Estimates for ideal, clean interfaces

Calculations on an ilmenite-type CaSnO3(01-12)/InPS4(100) stack with ML-predicted r2SCAN+rVV10 yield an ideal work of separation of 0.37 J m-2.
With ML-predicted r2SCAN+rVV10, we obtain for a trigonal GeO2(10-11)/BeSe(110) stack an ideal work of separation of 0.69 J m-2.
Calculations on P63/mmc Ru(0001) on Pm-3m VIr3(110) with ML-predicted r2SCAN+rVV10 yield an ideal work of separation of 5.09 J m-2.
Calculations on a PdGa(110)/InS(100) stack with ML-predicted r2SCAN+rVV10 (remark: this method failed a lab check: work of separation) yield an ideal work of separation of 1.01 J m-2.
With ML-predicted r2SCAN+rVV10, we obtain for a Co2FeSi(110)/NaMgAs(101) stack (remark: this method failed a lab check: work of separation) an ideal work of separation of 1.22 J m-2.
Calculations on a PtSe2(0001)/K(111) stack with ML-predicted r2SCAN+rVV10 yield an ideal work of separation of 0.91 J m-2.
Calculations on P63/mmc La(0001) on R-3m Ba3P2O8(0001) with ML-predicted r2SCAN+rVV10 (remark: this method failed a lab check: work of separation) yield an ideal work of separation of 0.6 J m-2.
With ML-predicted r2SCAN+rVV10, we obtain for a cubic TaN(100)/Ti8Se3(001) stack an ideal work of separation of 2.69 J m-2.
Calculations on Fd-3m LuRh2(111) on Cmcm TiSi2(010) with ML-predicted r2SCAN+rVV10 yield an ideal work of separation of 4.63 J m-2.
Calculations on a Hf3Si2(100)/Nb2B3(010) stack with ML-predicted r2SCAN+rVV10 yield an ideal work of separation of 4.15 J m-2.
With ML-predicted r2SCAN+rVV10, we obtain for a VNi3(001)/MgTe(11-20) stack (remark: this method failed a lab check: work of separation) an ideal work of separation of 1.53 J m-2.
Calculations on the interface between Ag(001) and YB6(111) with ML-predicted r2SCAN+rVV10 (remark: this method has passed no lab check, and failed one on pairs that react) yield an ideal work of separation of 1.45 J m-2.
With ML-predicted r2SCAN+rVV10, we obtain for a cubic CuI(110)/BaCu2O2(001) stack an ideal work of separation of 0.59 J m-2.
With ML-predicted r2SCAN+rVV10, we obtain for a MgB2(10-10)/BaBiO3(001) stack (remark: this method failed a lab check: work of separation) an ideal work of separation of 3.29 J m-2.
Calculations on P63mc PbI2(0001) on Fm-3m K2Se(111) with ML-predicted r2SCAN+rVV10 yield an ideal work of separation of 0.16 J m-2.
With ML-predicted r2SCAN+rVV10, we obtain for a cubic CsPbBr3(110)/InGaO3(0001) stack an ideal work of separation of 0.57 J m-2.